Predictions of a model fitted to DFT for possibly hypothetical materials:

At the ML-r²SCAN+rVV10 level, AlH$_5$C$_6$OI$_2$ in P$\bar{1}$ shows an elastic constant (C33) of 15 GPa.
At the ML-r2SCAN level, CaYAl4O8 in R3m shows an elastic constant (C33) of 273 GPa.